P212121 Ag2SiO3(010) on Fm-3m PbSe(110)
functional: ML-r2SCAN+rVV10 with HSE06 band edges
valence offset (film less substrate): -1.3 eV